Estimated by a model fitted to DFT

Compound & Method & Remark & Ideal work of separation [J m⁻²] \\
\hline
I41/amd WB(001) on Fmmm Cs2P3(001) & ML-r²SCAN+rVV10 & this method failed a lab check: work of separation & 0.48 \\
Fd-3m LaMg2(110) on R-3m RbHoO2(0001) & ML-r²SCAN+rVV10 & this method failed a lab check: work of separation & 0.25 \\
Ta2AlC(0001) [P6_3/mmc] deposited on AlGaN2(110) [Pmc2_1] [wurtzite (10-10)] & ML-r²SCAN+rVV10 & this method failed a lab check: work of separation & 3.91 \\
Sc(0001) on SrSnO3(001) (orthorhombic perovskite structure) & ML-r²SCAN+rVV10 & this method failed a lab check: a work of adhesion's change between two substrates & 5.17 \\
Sb(0001)/MoO3(100) (molybdite structure) interface & ML-r²SCAN+rVV10 & this method failed a lab check: a work of adhesion's change between two substrates & 0.42 \\
Fe3O4(100) [Fd-3m] deposited on BeTe(100) [F-43m] & ML-r²SCAN+rVV10 & this method failed a lab check: work of separation & 1.52 \\
PdTe(10-10) [P6_3/mmc] deposited on Na2Se(110) [Fm-3m] & ML-r²SCAN+rVV10 & this method failed a lab check: work of separation & 0.39 \\
ZrTe2(0001) [P-3m1] deposited on FeNi3(110) [Pm-3m] & ML-r²SCAN+rVV10 & - & 1.76 \\